Neural-network predictions for materials that may not exist (not simulated directly).

[an ML model of a learned potential] amorphous Si75S18Se7: density (d) = 3.12 g/cm3
[ML-r²SCAN] Mg₃Rh₁₀Ru₁₁Sr₁₂ (space group C2/m): rigidity modulus = 29.4 GPa
[ML-r2SCAN with HSE06 band edges] Pt₃Te₄/AlGaN₂(0001) metal-semiconductor junction (remark: this method failed a lab check): electron injection barrier = 1.18 eV
[ML-r²SCAN] C₂MgO₃Ti₃Zn (space group P3m1): formation energy from the elements = -1.96 eV/atom
[ML-GW (G0W0@r2SCAN)] InLi₂Nb₂Rh₂Tl (space group P4̄m2): predicted E_g = 0.83 eV
[ML-r²SCAN] amorphous SiO₂/HfO₂ gate stack with 50% La–50% Mo oxide dipole layer (remark: a learned potential made the glass; this method failed a lab check; the HfO2 is largely crystalline): V_th shift = -0.442 V
[ML-r²SCAN] Tb(CN2)F (space group Cmcm): formation energy from the elements = -1.90 eV/atom
[ML-r2SCAN with hybrid band edges] WSe₂ monolayer covered by Hf₀.₉Er₀.₁O₁.₉₅ (remark: a learned potential made the glass; this method failed a lab check; 4f levels left out): conduction-band edge of Hf₀.₉Er₀.₁O₁.₉₅ above that of WSe₂ = 1.64 eV
[ML-r²SCAN] BeAlAsTe (space group P63mc), (10-10) surface: E_surf = 0.56 J m⁻²
[ML-r2SCAN with HSE06's shift] non-crystalline BaTiSiAlOx (Ba:Ti:Si:Al = 40:38:14:8) (remark: a learned potential made the glass; this method failed a lab check): predicted Tauc optical gap = 4.75 eV
[ML-HSE06] mercuric chloride (space group Fd3̄m): predicted E_g = 3.44 eV
[ML-r²SCAN] AgC₂O₆Sc (space group C2/c): static dielectric constant ε_0 = 10.3
[ML-r2SCAN+U] CoInO₆Te (space group P4₂nm) (remark: without LO-TO splitting): top zone-centre optical mode = 787 cm⁻¹
[ML-RPBE] (110) As₂InTe surface (space group P4/mmm): RPBE adsorption energy of COOH = 0.09 eV
[ML-r2SCAN+U] AlO₄Os (space group Cmmm) (remark: without LO-TO splitting): top zone-centre optical mode = 831 cm⁻¹
[ML-r²SCAN] B₂Ir₃Pa (space group P4/mmm): rigidity modulus = 134 GPa